Approximate values from a learned model for known or invented materials

According to ML-r2SCAN+rVV10, ZnIr2S5 [C2/m] (temperature: 300) has an isotope-pure κ_ph at T = 300 K, averaged over directions (BTE, r2SCAN) of 11.9 W m⁻¹ K⁻¹.